Machine-learning estimates, not calculations

ML-HSE06 gives Pt on Ge's site next to interstitial Na in zinc-blende SiGe [F-43m] (an ordered alloy) a binding energy of the complex (isolated defects minus complex) for (Pt_Ge–Na_i)′ formed from Pt_Ge′′ + Na_i• of 0.87 eV. ML-HSE06 gives P on O's site next to interstitial O in HfZrO4 [Pc] (an ordered alloy) a binding energy of the complex (isolated defects minus complex) for neutral defects of 2.9 eV. ML-estimated HSE06 gives a defect pair of Mg incorporated on the Al sublattice and W incorporated on the Al sublattice (Mg_Al–W_Al) in θ-Al2O3 [C2/m, monoclinic] (remark: shallow levels aren't counted) a (+1/0) defect level above the top of the valence band of 3.23 eV. surrogate r2SCAN gives P migration by the interstitial mechanism in GaN [P63mc] (wurtzite, charge +5) a migration barrier of 2.24 eV. ML-HSE06 predicts that a defect pair of C incorporated on the In sublattice and Na incorporated on the Ga sublattice (C_In–Na_Ga) in CuAu-I ordered InGaAs2 (long-range-ordered alloy) has a binding energy of the complex (isolated defects minus complex) for Fermi level in the middle of the gap of 1.1 eV. ML-estimated HSE06 predicts that a defect pair of F incorporated on the N sublattice and In incorporated on the Si sublattice (F_N–In_Si) in sinoite (Si2N2O) has a binding energy of the complex (isolated defects minus complex) for neutral defects of 3.59 eV. ML-predicted HSE06 predicts that Mo on B's site next to Ti on B's site in cubic BAs [F-43m] (remark: shallow levels aren't counted) has a (+3/+2) defect level above the top of the valence band of 0.09 eV. ML-estimated HSE06 predicts that Ca on Sn's site next to Li on Sn's site in rutile SnO2 [P42/mnm] (remark: shallow levels aren't counted) has an acceptor ionization energy (0/-1) of 1.14 eV. ML-predicted HSE06 gives a defect pair of S incorporated on the O sublattice and the H interstitial (S_O–H_i) in rock-salt MgO a binding energy of the complex (isolated defects minus complex) for Fermi level in the middle of the gap of 0.61 eV. estimated HSE06 gives a defect pair of N incorporated on the F sublattice and Sb incorporated on the Ca sublattice (N_F–Sb_Ca) in cubic CaF2 [Fm-3m, cubic] (remark: shallow levels aren't counted) a (-1/-3) defect level below the bottom of the conduction band of 1.59 eV. ML-HSE06 predicts that a defect pair of Cd incorporated on the Hf sublattice and F incorporated on the O sublattice (Cd_Hf–F_O) in monoclinic HfO2 [P2_1/c, monoclinic] has a binding energy of the complex (isolated defects minus complex) for (Cd_Hf–F_O)• formed from Cd_Hf× + F_O• of 0.45 eV. estimated HSE06 predicts that Nb on Si's site next to Y on Si's site in ZrSiO4 [I41/amd] (remark: shallow levels aren't counted) has an acceptor ionization energy (0/-1) of 4.91 eV. estimated HSE06 gives diffusion of the Ta_Ti-V_Ti complex in tetragonal TiO2 [I4_1/amd, tetragonal] (anatase, 3- charge state) a migration barrier of 2.87 eV. surrogate r2SCAN gives Cu migration by the interstitial mechanism in InP [F-43m] (zinc-blende, charge +2) a migration barrier of 0.69 eV. ML-predicted HSE06 predicts that a defect pair of Cl incorporated on the N sublattice and the Cl interstitial (Cl_N–Cl_i) in cubic BN has a binding energy of the complex (isolated defects minus complex) for (Cl_N–Cl_i)• formed from Cl_N•• + Cl_i′ of 2.65 eV. ML-estimated HSE06 predicts that a defect pair of Se incorporated on the O sublattice and the Cu interstitial (Se_O–Cu_i) in monoclinic Ga2O3 (remark: shallow levels aren't counted) has a (+4/+2) defect level above the top of the valence band of 0.84 eV. ML-HSE06 predicts that a defect pair of Be incorporated on the In sublattice and Mg incorporated on the In sublattice (Be_In–Mg_In) in bixbyite In2O3 (remark: shallow levels aren't counted) has a (+2/+1) defect level above the top of the valence band of 0.27 eV. estimated HSE06 predicts that a defect pair of Re incorporated on the Cu sublattice and Y incorporated on the Cu sublattice (Re_Cu–Y_Cu) in cuprite (Cu2O) (remark: shallow levels aren't counted) has a (+2/+1) defect level above the top of the valence band of 1.16 eV. estimated HSE06 gives a defect pair of Re incorporated on the In sublattice and W incorporated on the Ga sublattice (Re_In–W_Ga) in monoclinic InGaZnO4 [P2/m, monoclinic] (long-range-ordered alloy) (remark: shallow levels aren't counted) a (+2/+1) defect level above the top of the valence band of 2.63 eV. surrogate HSE06 predicts that a defect pair of Ga incorporated on the Se sublattice and In incorporated on the Zn sublattice (Ga_Se–In_Zn) in zinc-blende ZnSe (remark: shallow levels aren't counted) has a (+2/+1) defect level below the bottom of the conduction band of 2.25 eV. estimated r2SCAN gives Ar migration by the interstitial mechanism in ZrO2 [P42/nmc] (tetragonal, charge 0) a migration barrier of 1.23 eV. ML-estimated HSE06 predicts that a defect pair of Sn incorporated on the Al sublattice and the O interstitial (Sn_Al–O_i) in wurtzite AlN [P6_3mc, hexagonal] has a binding energy of the complex (isolated defects minus complex) for (Sn_Al–O_i)• formed from Sn_Al• + O_i× of -0.02 eV. ML-estimated HSE06 predicts that a defect pair of Ge incorporated on the Sc sublattice and the Cu interstitial (Ge_Sc–Cu_i) in C-type Sc2O3 (remark: shallow levels aren't counted) has a (+4/+3) defect level above the top of the valence band of 0.25 eV. ML-HSE06 gives Zr migration by the interstitial mechanism in WS2 [P63/mmc] (bulk 2H, charge +4) a migration barrier of 1.48 eV.